Machine-learning estimates, not calculations

Crystal	Space group	System	Theory	Result
zinc-blende GaAs	-	empty Ga lattice site as a nearest neighbour of Sr at a site normally held by Ga	ML-HSE06	binding energy for Sr_Ga(-1) + v_Ga(-1) → Sr_Ga–v_Ga(-2) 0.68 eV
diamond cubic Si	Fd-3m	complex of the As_Si substitutional defect and Ge substituting for Si at nearest-neighbour separation	surrogate HSE06	binding energy for all-neutral constituents -0.01 eV
monoclinic HfO2	-	complex of a Be atom at an interstitial site and a Cu interstitial	surrogate HSE06	neutral-state association energy 0.61 eV
4H-SiC	P63mc	nearest-neighbor pair of Pt at a Si site and N replacing a C atom	surrogate HSE06	binding energy with the Fermi level at mid-gap 1.23 eV
α-GaN	-	substitutional Zn on the Ga site directly beside the Sb-on-Ga substitution	ML-HSE06	defect-pair binding energy for Sb_Ga(+2) + Zn_Ga(-1) → Sb_Ga–Zn_Ga(+1) 0.94 eV
tungstenite (WS2)	P63/mmc	Ga_S-Mo_W pair	estimated HSE06	pair binding energy (Ga_S(+1) + Mo_W(0) → Ga_S–Mo_W(+1)) 0.13 eV
cubic In2O3	-	Ag_In-Zr_In pair	estimated HSE06	defect-pair binding energy for Ag_In(+1) + Zr_In(+1) → Ag_In–Zr_In(+2) -0.14 eV
α-quartz SiO2	-	complex of As substituting for Si and an extra, interstitial Li atom	estimated HSE06	binding energy of the pair in charge state -2 0.74 eV
cubic BN	-	Lu in place of one B atom next to Sc on the B site	estimated HSE06	pair binding energy at total charge 0 0.08 eV